Within ML-r2SCAN+rVV10, RbTbCdAsS$_{10}$ (space group P4$_{2}$/mmc) (at 300 K) is found to have a tunnelling contribution as a percentage of thermal conductivity of 26.2.

Ca3SC (space group Pnma) was studied in ML-DFT-r2SCAN, where its Fröhlich α (electrons) equals 1.51.